Rough figures, taken from calculations and perturbed at random.

Modelling a bilayer with molybdenum ditelluride on top of indium monoselenide (remark: this method failed a lab check: barrier for holes) with approximate r²SCAN+rVV10 with HSE06 band edges, one finds that the hole barrier from the lower sheet into the upper is -0.89 eV.
The short answer is that the approximate r²SCAN with HSE06 band edges hole barrier for the ytterbium/3C-SiC(100) interface (remark: this method failed its lab check) is 1.99 eV.
This section concerns a film of hexagonal Nb2AlC(0001) on tetragonal CoPt(101), whose work of separation in approximate r²SCAN+rVV10 is about 5.00 J/m².
If you need the hole barrier from the lower sheet into the upper for ZrSe2 on WTeS (remark: this method failed a lab check: barrier for holes), approximate r²SCAN+rVV10 with HSE06 band edges gives about -0.1 eV.
At the approximate r²SCAN level, the top of the highest hop in which the guest moves for Si migration by the vacancy mechanism in ZnSe (F-43m, zinc-blende, on Zn's site, paired with a vacancy of Zn, charge 0) is 2.08 eV.
Density functional theory with approximate r²SCAN+rVV10 with HSE06 band edges puts the conduction offset (film less substrate) for cubic bismuth orthosilicate (110) deposited on rhombohedral iridium trifluoride (10-14) at about 0.4 eV.
With the approximate r²SCAN functional, the binding energy (positive if they attract) (Al_Zn(+1) + Cl_Te(+1) → Al_Zn–Cl_Te(+2)) for the complex formed by Al at the Zn position and Cl at the Te position (AlZn–ClTe) in ZnTe (No. 216) (remark: Al_Zn–Cl_Te can rearrange into a lower defect) works out to about 0.11 eV.
If approximate r²SCAN is used for F on O's site next to N on O's site in HfSiO4 (I41/amd), the resulting transition level above valence band (+3/+2) is about 0.00 eV.
The upper bound on the migration barrier (in all three dimensions) for Na_i migration in α-quartz GeO2 (No. 152, 1+ charge state) (remark: 1 of the search's elastic bands or relaxations gave no result, which could hide a lower path), according to approximate r²SCAN, is 1.6 eV.
The approximate HSE number for the migration barrier (in all three dimensions) of Na_i migration in rock-salt MgO (No. 225, 1+ charge state) is 0.43 eV.
The electron barrier from the first layer into the second obtained with approximate dielectric-dependent hybrid+SOC for the potassium tantalate–LaAlxY1−xO3 (x = 0.5) heterointerface grown on SrSnO3(001) (remark: this method failed a lab check: barrier for electrons) is about 2.94 eV.
